# Predictions of a model fitted to DFT for materials that may not exist (not simulated directly)

According to ML-HSE, Cs2Ag4SbAsO8 in I-42m has an estimated band gap Eg of 1.94 eV.
According to ML-r²SCAN, the (010) surface of intermetallic TiCuAg2 in #59 has an electron work function of 4.37 eV.
According to ML-r2SCAN+rVV10, the (10-11) surface of potassium tantalum iodide KTaI6 in #146 has a surface energy per unit area of 0.17 J/m^2.
According to ML-r2SCAN+rVV10, amorphous Y53Al24Ti23 oxide (remark: a learned potential made the glass) has a Young's modulus (Y) of 121 GPa.
According to ML-r²SCAN, amorphous Si85Mg15 oxynitride with 18% N (remark: a learned potential made the glass) has an E_form of -2.51 eV atom⁻¹.
According to ML-r²SCAN, the manganese gallium aluminum oxide MnGaAlO4 in #63 has a valence-band hole effective mass of 2.76 m_e.
According to ML-r2SCAN with hybrid band edges, a ZrO0.8N0.8/In2AsP stack (remark: a learned potential made the glass; this method failed a lab check) has a conduction band offset (barrier for electrons) of 1.51 eV.
At the ML-r²SCAN level, the hafnium tungsten oxide Hf7WO16 in #1 shows a total (electronic + ionic) dielectric constant of 19.7.
According to ML-r2SCAN+rVV10 with HSE06 band edges, an In(001) contact to ML HfS2 (remark: this method failed a lab check) has a barrier height ΦBn of 0.27 eV.
At the ML-r²SCAN level, the (100) surface of copper titanium sulfide Cu3TiS4 in #215 shows an electron work function of 5.28 eV.
According to ML-r2SCAN with HSE06 band edges, a vacant Sb site in K3O3Sb in #217 (remark: further charges may be stable) has a (0/-1) charge transition level above the VBM of 1.98 eV.
According to ML-r²SCAN, the interchange of one Au atom and one Sn atom in intermetallic CoAu2Sn4 in #123 (charge: 0) has a site-exchange energy for two neighboring atoms of 0.91 eV.
According to ML-r2SCAN with HSE06's shift, amorphous Se30W12Te58 (remark: a learned potential made the glass; this method failed a lab check) has an estimated Tauc band gap of 0.81 eV.
At the ML-r2SCAN and r2SCAN+rVV10 level, the mercury zinc selenide HgZn3Se4 in #31 shows an ε∞ of 7.24.
According to ML-r²SCAN, amorphous Ge20S66Te8Se6 (remark: a learned potential made the glass) has a zero-frequency dielectric constant of 6.78.
At the ML-r2SCAN+rVV10 level, As2Se14Ta3TeTl9 in #33 shows a bulk modulus of 21.2 GPa.
At the ML-HSE level, the (010) surface of rubidium strontium chromium fluoride RbSrCrF6 in #74 (from the bulk band edges) shows an E_vac − E_VBM of 7.18 eV.
At the ML-r²SCAN level, the (010) surface of C22H8F8 in #2 (from the bulk band edges) shows an E_vac − E_VBM of 5.89 eV.
According to ML-r2SCAN+rVV10, NbBi4AsO10 in P1 has an electron effective mass of 0.88 m_e.
At the ML-r2SCAN with HSE06's shift level, amorphous Hf0.86Al0.14O0.985N0.63 (remark: a learned potential made the glass; this method failed a lab check) shows an estimated Tauc band gap of 3.53 eV.
At the ML-r²SCAN level, the (001) surface of magnesium platinum germanide MgPtGe in #74 shows a surface energy per unit area of 1.02 J/m^2.
According to ML-RPBE, the (01-18) surface of intermetallic La6Zn7 in #166 has an adsorption energy of atomic nitrogen at the GGA-RPBE level of -1.90 eV.
According to ML-r²SCAN, largely disordered Be3Pt deposited on SiO2 (remark: a learned potential made the glass) has a work of adhesion Wad for rigid separation of 2.12 J/m^2.
According to ML-r²SCAN, Na4Sb4O11 in R-3 has an optical dielectric constant calculated with r2SCAN of 3.67.
According to ML-r²SCAN, CH4N2S in I4/mmm (at 300 K) has a kL (no isotope scattering) of 3.6 W m-1 K-1.
According to ML-r2SCAN+rVV10, Ag(110) on top of LaFeO3(110) (remark: this method failed a lab check) has a work per unit area to separate the interface into two free surfaces of 0.90 J/m^2.
At the ML-r²SCAN level, the (10-11) surface of sodium niobium oxide NaNbO3 in #148 shows an E_vac − E_VBM of 6.72 eV.
At the ML-r²SCAN level, a stack with a mixed oxide of calcium (75%) and bismuth (25%) between amorphous SiO2 and amorphous HfO2 (remark: a learned potential made the glass; this method failed a lab check; the HfO2 is largely crystalline) shows a threshold-voltage change (ΔVTH) of -0.916 V.
At the ML-r2SCAN with HSE06 band edges level, Fe3Pt on α-Ga2O3(0001) (remark: this method failed a lab check) shows a barrier height ΦBn of 1.16 eV.
According to ML-r2SCAN+rVV10, KTbS2(0001) on top of MgAl2C2(0001) (remark: this method failed a lab check) has a work per unit area to separate the interface into two free surfaces of 0.18 J/m^2.
At the ML-r2SCAN+rVV10 with HSE06 band edges level, a vacant Zn site in zinc beryllium selenide Zn3BeSe4 in #215 (in the growth environment that most promotes this defect) (remark: further charges may be stable) shows a formation energy (EF = Eg/2) of 0.55 eV.
At the ML-r2SCAN+rVV10 with HSE06 band edges level, a LaNi2(110) contact to 4H SiC(11-20) (remark: this method failed a lab check) shows a barrier height ΦBn of 1.63 eV.